Surrogate-model predictions

With ML-r2SCAN+rVV10, we obtain for cubic yttrium dodecaboride (100) grown on hexagonal Ta4AlC3(0001) a separation work of 4.94 J/m^2.
With ML-r2SCAN+rVV10, we obtain for the Si-terminated pentatungsten trisilicide (110) (W5Si3 type)–silver(001) interface (remark: this method has passed no lab check, and failed one on pairs that react) an ideal work of separation (W_sep) of 2.02 J/m^2.
Calculations on P42/mnm SnO2(100) on P-31m Li2ZrF6(10-11) with ML-r2SCAN+rVV10 yield a separation work of 0.8 J/m^2.
Calculations on trigonal nickel ditelluride (0001) grown on C40 tantalum digermanide (0001) with ML-r2SCAN+rVV10 yield a separation work of 1.29 J/m^2.
With ML-r2SCAN+rVV10, we obtain for P63/mcm Zr5Ge3(0001) on P4/mmm CoPt(001) a separation work of 4 J/m^2.
With ML-r2SCAN+rVV10, we obtain for fcc nickel(111) grown on orthorhombic nickel monosilicide (001) a separation work of 3.88 J/m^2.
With ML-r2SCAN+rVV10, we obtain for CaCu5-type YCo5(10-10) grown on hexagonal holmium(0001) a separation work of 4.07 J/m^2.
Calculations on Cmcm ScGe(111) on F-43m AlP(110) with ML-r2SCAN+rVV10 (remark: this method failed a lab check: work of separation) yield a separation work of 1.18 J/m^2.